According to ML-DFT-r2SCAN, Al2B28GeZr (No. 1) has an average lattice thermal conductivity κL at room temperature without isotope scattering (Boltzmann transport equation, r2SCAN) of 12.7 W/(m·K).
According to an ML model of a dielectric-dependent hybrid + spin-orbit coupling, K0.5Na0.5SbO3/SrTiO3 on NdScO3(001) (remark: this method failed a lab check) has a band offset CBM(second layer) − CBM(first layer) of 2.13 eV.
According to an ML model of a learned potential, La22.2Si17.4O44.7N15.7 glass has a ρ_mass of 5.04 g/cm³.
At the ML-r2SCAN+rVV10 level, Ta16Si8.3Al7.7O68.1 glass (remark: a learned potential made the glass) shows a mass density ρm of 5.30 g/cm³.
According to ML-r2SCAN with HSE06's shift, germanium-antimony-selenium glass (13 at.% Ge, 14 at.% Sb and 73 at.% Se) (remark: a learned potential made the glass; this method failed a lab check) has a predicted Tauc gap energy ET of 1.53 eV.
At the ML-r2SCAN+rVV10 level, the (100) facet of tantalum oxide nitride (TaON) (No. 61) shows a specific surface energy of 1.68 J m-2.
According to ML-DFT-r2SCAN, a-SiO2 with a Pb3Ir overlayer (remark: a learned potential made the glass; this method failed a lab check) has an effective work function of 3.86 eV.
According to ML-r2SCAN+U, La2Li3O18Ti3V5 (No. 95) has a formation energy per atom of -2.98 eV/atom.
At the ML-r2SCAN with hybrid band edges level, a GaN channel with an a-Sc0.7Mg0.3O0.82N0.35 dielectric (remark: a learned potential made the glass; this method failed a lab check) shows a conduction-edge offset (insulator relative to the semiconductor) of 1.04 eV.
At the ML-DFT-r2SCAN level, GdGa35N36 (P3m1) shows a bulk modulus of 190 GPa.
According to ML-r2SCAN+rVV10, Ta18.2Te10.9Ge1.2O69.7 glass (remark: a learned potential made the glass) has a Young's modulus (Y) of 73 GPa.
At the ML-DFT-HSE06 level, Ca3SeTe2 (No. 164) shows an electronic dielectric constant of 5.53.
According to ML-r2SCAN+rVV10 with HSE06 band edges, monolayer TiS3 on Re(0001) (remark: this method failed a lab check) has an n-type SBH of 0.02 eV.
At the ML-DFT-r2SCAN level, V_O^{0} in Al3Ca8MgNb4O24 (No. 221) (O-rich chemical potentials) shows a defect formation enthalpy ΔHf of -0.01 eV.
At the ML-r2SCAN+rVV10 level, Ac4AsBrO8Si2(100) surface (No. 11) shows a valence band maximum below the vacuum level of 4.35 eV.
According to ML-r2SCAN+rVV10, a dilute Ga impurity in elemental bismuth (Bi) (No. 166) has a heat of solution with respect to the pure elemental solute of 0.59 eV.
According to ML-DFT-r2SCAN, the a-SiO2/a-HfO2 interface with Na–Ga oxide interlayer (cation ratio 75:25) (remark: a learned potential made the glass; this method failed a lab check; the HfO2 is largely crystalline) has a threshold voltage shift ΔVth of -1.212 V.
At the ML-DFT-PBEsol level, the (212) surface of Pt6AuGa (P4/mmm) shows an E_vac − EF of 5.39 eV.
At the ML-r2SCAN+rVV10 level, Li3SmI6 (C2/m) shows a hole eff. mass of 1.14 m₀.
According to ML-r2SCAN with HSE06 band edges, V_O in spinel magnesium orthogermanate (remark: further charges may be stable) has a (+/0) defect level above the top of the valence band of 2.51 eV.
At the ML-DFT-r2SCAN level, Pt3Rb2S6Si (No. 164) shows an εs of 8.9.
At the ML-DFT-r2SCAN level, Ba2GdCu2GaO7 (Ima2) shows a bulk modulus of 115 GPa.
According to ML-r2SCAN+U and HSE06, Mn21GaFe2Cl9O30 (P-1) has an εs of 11.0.
According to ML-DFT-HSE06, GeP4PbZn2 (No. 82) has a predicted E_gap of 1.06 eV.